Provenance: each value below was estimated by a machine-learned model emulating the named method, and none was calculated or measured. Some random noise has been added.

Result for the complex formed by tantalum on the indium site and oxygen in an interstitial position in CuAu-type In<sub>0.5</sub>Ga<sub>0.5</sub>As (ordered alloy structure), surrogate DFT-HSE06 level, E<sub>bind</sub> (neutral pair from neutral constituents, positive if bound): 1.8 eV.
If you need the binding energy of the complex for neutral defects (energy released on pairing) for the Nb_i–Sc_i pair in zincblende SiGe (alloy with ordered site occupancy), surrogate DFT-HSE06 gives about 1.5 eV.
We consider Na(110)/TiSi$_2$(001) (C54 type) with F at 0.62 monolayer coverage between film and substrate (remark: this method has passed no lab check, and failed one on pairs that react), for which the surrogate r2SCAN+rVV10 separation energy per unit area (after relaxation, impurity kept on the side that minimizes the energy) is 1.10 J/m^2.
Using surrogate DFT-r2SCAN, we find that the best-site segregation energy for P at a site normally held by Si at the boundary between Si(110) and a film of TaGe$_2$ (remark: an idealized interface) is about -1.36 eV.
If surrogate DFT-r2SCAN is used for GdSi$_2$ (ThSi2 type) on Ge(111) with substitutional P on the Ge site at the interface (remark: an idealized interface), the resulting interface segregation energy (referenced to the dopant inside the semiconductor, negative if the best interface site attracts it) is -1.0 eV.
The surrogate DFT-r2SCAN data give the dopant segregation energy (positive if the dopant prefers the semiconductor interior to every interface site) for one Ni atom in an interstitial position in the interfacial region of Ta$_{0.8}$B$_{0.2}$O$_{2.3}$/Si$_3$Ge(001) (remark: an idealized interface; a learned potential made the glass) as 0.2 eV.
If surrogate DFT-HSE06 is used for Pd at an interstitial site paired with Sc at an interstitial site in ZnO, the resulting E_b for neutral pair from neutral constituents (> 0 is attractive) is about 2.0 eV.
The surrogate r2SCAN+rVV10 value of the relaxed film-substrate work of separation for the Al$_3$Sc(111)/B-terminated aluminium diboride-structured VB$_2$(0001) interface after the addition of 6.1 F atoms per square nanometre (remark: this method has passed no lab check, and failed one on pairs that react) is 2.31 J/m^2.
The surrogate DFT-r2SCAN functional places the segregation energy (negative when the best interface site is more stable than a site inside the semiconductor) for Ta at an interstitial site at the interface of Si(001) with an overlayer of Pt (remark: an idealized interface) at -2.7 eV.
In the surrogate r2SCAN+rVV10 description of the TiN(001)/rock salt-structured HfC(001) boundary decorated with Mn at a coverage of 1/2 ML (remark: this method has passed no lab check, and failed one on pairs that react), the relaxed film-substrate work of separation is 4.1 J/m^2.
Using surrogate DFT-HSE06, we find that the E_b (positive = bound) for neutral defects for the (Bi(Ge)–Nb(i)) defect complex in zinc-blende Si0.5Ge0.5 (atomically ordered alloy) is 0.27 eV.
In surrogate DFT-HSE06, the interstitial binding energy (relative to the existing neutral cluster and a distant neutral interstitial, positive if bound) associated with diamond-cubic Ge (Fd-3m) containing an interstitial Mn atom attached to the vacancy-centred Be3V cluster is 2.3 eV.
Evaluating the total complex binding energy (summed formation energies of the neutral constituents minus that of the neutral cluster) for a vacancy whose nearest neighbours include three Sb in α-germanium with surrogate DFT-HSE06 gives 4.27 eV.
What does surrogate DFT-HSE06 give for the Eb (neutral defects, positive if bound) of Zr on Ga's site next to interstitial Au in β-Ga2O3 (C2/m)? 2.3 eV.
According to surrogate DFT-r2SCAN, the interface segregation energy for one B atom in place of a host Ge atom at the interface of Ge(111) with an overlayer of Au (remark: an idealized interface) equals 0.0 eV.
Result for a defect pair of La at the Zr position and interstitial S in zirconium silicate (ZrSiO<sub>4</sub>) (#141), surrogate DFT-HSE06 level, pair binding energy (neutral defects, energy cost of separating the pair): 1.6 eV.
